Calculated results with some random noise added

Compound; Space group; System; Functional; Remark; Result
baddeleyite (ZrO₂); -; Al atom occupying a Zr lattice site complexed with a Ta atom occupying a Zr lattice site (AlZr–TaZr); approximate HSE; the host may rearrange around Al_Zr–Ta_Zr(+2); ε(2+/1+) − Ev 0.44 eV
diamond cubic Si; Fd3̄m; Sb at a substitutional site complexed with interstitial Si (Sb(Si)–Siᵢ); approximate HSE; the host may rearrange around Sb_Si–Si_i(-1); ε(0/1-) − Ev 0.74 eV
monoclinic HfO₂; -; F atom occupying an O lattice site complexed with a vacancy on the O sublattice (FO–VO); approximate HSE; -; ε(0/1-) − Ev 5.1 eV
β-Ga₂O₃; -; C atom occupying an O lattice site complexed with a Ti atom occupying a Ga lattice site (CO–TiGa); approximate HSE; "C_O–Ti_Ga(+6) has rearranged away from the named sites; C_O–Ti_Ga(+6) may not be converged; the host may rearrange around C_O–Ti_Ga(+5); C_O–Ti_Ga(+5) may not be converged; the host may rearrange around C_O–Ti_Ga(+6)"; ε(6+/5+) − Ev 0.81 eV
alpha-quartz SiO₂; -; As atom occupying a Si lattice site complexed with a C atom occupying an O lattice site (AsSi–CO); approximate HSE; "As_Si–C_O(+4) may not be converged; As_Si–C_O can rearrange into a lower defect; the host may rearrange around As_Si–C_O(+2); the host may rearrange around As_Si–C_O(+4)"; ε(4+/2+) − Ev 0.72 eV
2H-WS₂; P6₃/mmc; C atom occupying a S lattice site complexed with a Nb atom occupying a W lattice site (CS–NbW); approximate HSE; -; ε(1-/2-) − Ev 0.99 eV
4H-SiC; -; Si-on-C antisite complexed with interstitial C (Si(C)–Cᵢ); approximate HSE; at or just beyond a band edge in HSE06; ε(0/2-) − Ev 2.77 eV
beta-Si3N4; P63/m; Si on N's site next to Ti on Si's site; approximate HSE; "some electrons of Si_N–Ti_Si(-3) may be the host's own; some electrons of Si_N–Ti_Si(-4) may be the host's own; Si_N–Ti_Si(-4) may not be converged"; ε(3-/4-) − Ev 5.78 eV
c-In₂O₃; -; Hf atom occupying an In lattice site complexed with a N atom occupying an O lattice site (HfIn–NO); approximate HSE; -; ε(2+/1+) − Ev 1.25 eV
Si₂N₂O; Cmc2₁; H in an interstitial position (Hᵢ); approximate HSE; -; ε(1+/1-) − Ev 4.06 eV
alpha-quartz GeO₂; -; N atom occupying an O lattice site (NO); approximate HSE; the host may rearrange around N_O(+2); ε(2+/1+) − Ev 1.04 eV
cubic Y2O3; Ia-3; Zr on Y's site next to interstitial H; approximate HSE; -; ε(0/1-) − Ev 5.21 eV
cubic ZnS; -; Ag atom occupying a Zn lattice site complexed with a vacancy on the Zn sublattice (AgZn–VZn); approximate HSE; "the host may rearrange around Ag_Zn–v_Zn(0); Ag_Zn–v_Zn can rearrange into a lower defect"; ε(0/1-) − Ev 0.73 eV
MgO; Fm3̄m; Na atom occupying a Mg lattice site complexed with a Na atom occupying a Mg lattice site (NaMg–NaMg); approximate HSE; -; ε(0/1-) − Ev 0.85 eV
wurtzite GaN; -; Cd atom occupying a Ga lattice site complexed with a Li atom occupying a Ga lattice site (CdGa–LiGa); approximate HSE; -; ε(2-/3-) − Ev 1.54 eV
c-BN; -; C atom occupying a B lattice site complexed with a C atom occupying a N lattice site (CB–CN); approximate HSE; -; ε(1+/0) − Ev 0.05 eV
InGaZnO₄; P2/m; Hf atom occupying an In lattice site complexed with interstitial O (Hf(In)–Oᵢ), modeled as an ordered alloy; approximate HSE; -; ε(1+/1-) − Ev 2.07 eV
theta-Al2O3; C2/m; vacancy of Al next to interstitial H; approximate HSE; -; ε(1-/2-) − Ev 1.54 eV